Estimates, from a fitted model

Columns: ML-estimated formation enthalpy [eV per atom]; ML-estimated volume per atom [Å³ per atom]; ML-estimated thermal conductivity λ [W m⁻¹ K⁻¹]; ML-estimated Debye temperature [K]; ML-estimated linear expansion coefficient [10⁻⁶/K]
Ti2EuO6 -3.39 11.7 3.5 515 7.5
AgMn 0.02 16.6 47 266 17.2
TlIO2F2 (Pca21, No. 29) -1.11 18.1 0.52 155 29.9
Mg2Mn 0.03 18.9 19 388 20.3
BiKCl4 -1.45 30 0.55 153 31.9
Sr2Yb -0.04 50 3.9 130 24.6
Gd3Eu2Cl13 -2.65 25 1.0 219 19.6
Ba3GeBr2 -1.68 39 0.80 168 21.5
AgCo0.85Mg0.15O2.06 -1.01 11.1 7.1 343 7.7
CeCs3I6 (Fm-3m, No. 225) -1.77 53 0.49 98.0 29.6
Os2Ni 0.08 13.0 54 436 6.9
LiScF4 -3.93 11.2 5.3 493 10.5
Ga4SnO7 -2.08 14.0 3.8 367 5.0
GaTbO3 (P63cm, No. 185) -3.13 12.3 7.2 485 8.8
Mg7Er6 -0.09 26 17 230 16.0
Cu2.75Ga9.25Yb -0.26 16.8 32 305 17.5
TiLa 0.01 27 10 193 8.6
Bi2K3Br9 -1.29 36 0.33 132 32.9
Fe0.06Mn2.94N1.95 -0.41 10.4 14 507 13.3
PtGa3 -0.47 16.8 15 279 14.3
NdIn0.2Ga0.8Se3 -1.47 25 0.75 228 12.1
Sn3Te3Se2Pd2O23 -1.16 13.9 3.8 327 10.8
Rb3Ge -0.11 52 0.68 105 45.4
LiBi3 -0.20 28 16 113 24.4
Zn0.9Cu0.1WO4 -2.07 11.3 3.1 374 8.6
BeSeO4 -1.54 12.4 11 399 17.0
PbAgSF -1.05 19.4 0.55 190 21.3
PdBa2O4 (Imma, No. 74) -2.05 16.2 2.0 308 12.3
W2Ti -0.02 16.5 54 363 5.5
NbOF3 -3.13 13.5 2.1 325 16.7
AsH3 0.13 14.8 5.4 185 29.0
Rb2TiF6 -3.44 16.4 1.6 251 26.9